Mg8SnBi3N2O in Immm
functional: ML-r²SCAN+rVV10
largest intraband plasma frequency: 3.84 eV

MnPtAl4 in I4/mcm, no. 140
functional: ML-r2SCAN
largest intraband plasma frequency: 3.66 eV

SrCaZn10 in Pmmm, no. 47
functional: ML-r2SCAN
largest intraband plasma frequency: 6.59 eV

LaY2Ga9 in Imm2, no. 44
functional: ML-r2SCAN
largest intraband plasma frequency: 4.26 eV

Sc4SbAsS2 in P2/m
functional: ML-r2SCAN
largest intraband plasma frequency: 4.16 eV

CaIr4Ge6 in I-42m, no. 121
functional: ML-r2SCAN
largest intraband plasma frequency: 3.67 eV

MoRu4Sb3 in P4/mmm
functional: ML-r2SCAN
largest intraband plasma frequency: 4.24 eV

La8Ga4Pd in C2/m, no. 12
functional: ML-r2SCAN
largest intraband plasma frequency: 2.02 eV

HgMnTe2 in R-3m
functional: ML-r²SCAN+rVV10
largest intraband plasma frequency: 3.14 eV

Pd5FeCd4 in P4/mmm
functional: ML-r2SCAN
largest intraband plasma frequency: 5.86 eV

AgZnIn6 in Amm2, no. 38
functional: ML-r2SCAN
largest intraband plasma frequency: 8.66 eV

Co3Si7NiOs21Au28 in Imm2, no. 44
functional: ML-r2SCAN
largest intraband plasma frequency: 3.59 eV

Ca4SrAu3 in Cc, no. 9
functional: ML-r2SCAN
largest intraband plasma frequency: 2.85 eV

Sc2PtAl3 in P63/mmc
functional: ML-r2SCAN
largest intraband plasma frequency: 3.64 eV

Fe3C5 in I4/mmm, no. 139
functional: ML-r2SCAN
largest intraband plasma frequency: 3.18 eV

Fe15Ni2Sn2As3Ir4 in C2, no. 5
functional: ML-r2SCAN
largest intraband plasma frequency: 3.38 eV

YSr2Se3 in P4/mmm, no. 123
functional: ML-r2SCAN
largest intraband plasma frequency: 3.78 eV

La5Si3Hg in I4/mcm, no. 140
functional: ML-r2SCAN
largest intraband plasma frequency: 1.80 eV

MgAu5Te in P4/mmm
functional: ML-r2SCAN
largest intraband plasma frequency: 6.61 eV

Y6SnAs2S3 in C2/m, no. 12
functional: ML-r2SCAN
largest intraband plasma frequency: 4.02 eV

ScZrPt6 in P4/mmm, no. 123
functional: ML-r2SCAN
largest intraband plasma frequency: 3.84 eV

Mn3Ni7Cu2 in Fmmm, no. 69
functional: ML-r2SCAN
largest intraband plasma frequency: 5.19 eV

Sc2Au4GaGe in R-3m
functional: ML-r2SCAN
largest intraband plasma frequency: 4.81 eV

SrPtTe in P63/mmc
functional: ML-r²SCAN+rVV10
largest intraband plasma frequency: 1.36 eV

Sc6GeTe2S3 in C2/m, no. 12
functional: ML-r2SCAN
largest intraband plasma frequency: 3.77 eV

SrY4Ag5 in P4/mmm, no. 123
functional: ML-r2SCAN
largest intraband plasma frequency: 4.74 eV

MgZrZn3 in Cmcm, no. 63
functional: ML-r2SCAN
largest intraband plasma frequency: 4.91 eV

Sr4Ag3Co in I4/mmm
functional: ML-r2SCAN
largest intraband plasma frequency: 3.39 eV

TaTi2Mn2Zn6Sn2 in Fmmm, no. 69
functional: ML-r2SCAN
largest intraband plasma frequency: 2.84 eV

Zr2Si in I4/mmm, no. 139
functional: ML-r2SCAN
largest intraband plasma frequency: 4.44 eV

GdZnIn in Amm2, no. 38
functional: ML-r2SCAN
largest intraband plasma frequency: 4.42 eV

Ta2Pd8Sn in Immm, no. 71
functional: ML-r2SCAN
largest intraband plasma frequency: 4.12 eV